Approximate values: calculated results with some random noise added.

The table lists the approximate HSE06 impurity transfer energy from bulk GaN to bulk In0.25Ga0.75N for the In0.25Ga0.75N/GaN(0001) heterostructure with an interfacial N atom replaced by Se (2.85×10¹⁴ atoms/cm²) as -0.4 eV.
For the impurity segregation energy (interface minus bulk In0.5Al0.5As) for F_i at the In0.5Al0.5As/In0.5Ga0.5As(001) heterointerface (1.44×10¹⁴ atoms/cm²), the approximate HSE06 value is about 0.00 eV.
Approximate HSE06 transition level (4+/2+) above Ev for a gallium vacancy defect next to a carbon atom occupying a nitrogen lattice site in gallium nitride (GaN) (remark: C_N–v_Ga(+4) can rearrange into a lower defect; C_N–v_Ga(+2) can rearrange into a lower defect; C_N–v_Ga can rearrange into a lower defect): 0.33 eV.
Approximate r²SCAN predicts the segregation energy normalised per defect for Cu Σ11(113) GB + O_i (site 1) + C_Cu (loose site) to be about -0.87 eV.
Estimated Eb for neutral defects (energy cost of separating the pair) for a silicon atom occupying a zinc lattice site next to a fluorine atom occupying an oxygen lattice site in zinc oxide (ZnO) (approximate HSE06): about -1.0 eV.
We consider Al on Hf's site next to In on Hf's site in monoclinic HfO2 (P21/c), for which the approximate PBE0 Eb for Al_Hf′ + In_Hf′ ⇌ (Al_Hf-In_Hf)′′ (energy cost of separating the pair) is 0.19 eV.
For a germanium vacancy defect next to a fluorine atom occupying an oxygen lattice site in α-quartz germania (remark: F_O–v_Ge can rearrange into a lower defect), the metastable double acceptor level (1−/2−) below Ec at the approximate HSE06 level of theory is about 0.34 eV.
For a system consisting of In in place of Al or Ga at the interface of AlAs on GaAs(001) (1.56×10¹⁴ per cm²), the approximate r²SCAN energy difference ΔE (Ga site in the bulk-like region of GaAs minus main interfacial site) is about 0.04 eV.
The table lists the approximate r2SCAN+rVV10 with HSE06 band edges VBO (BiClTe − LaOBr) for monolayer LaOBr stacked on monolayer BiClTe (remark: this method failed a lab check: barrier for holes) as about 2.17 eV.
Estimated acceptor level (0/1−) above Ev for an oxygen vacancy defect next to a hafnium atom occupying a zirconium lattice site in m-zirconium dioxide (approximate PBE0): 5.16 eV.
Note on diffusion of the W_Co-Vac_Co complex in hcp cobalt: highest transition state energy for dopant hopping with approximate r²SCAN is 0.43 eV.
The entry for a cadmium atom occupying an indium lattice site next to a carbon atom occupying a phosphorus lattice site in indium phosphide (InP) (remark: C_P–Cd_In can rearrange into a lower defect) records the approximate HSE06 double acceptor level (1−/2−) below Ec as 1.1 eV.
For the upper bound on the 3D migration barrier for interstitial boron (B_i) diffusion in zircon-type hafnium silicate (charge state -1), the approximate r²SCAN value is about 1.57 eV.
